Ge24Sb30S46 glass was studied in ML-r2SCAN+rVV10 (remark: a learned potential made the glass), where its Young's modulus equals 26.6 GPa.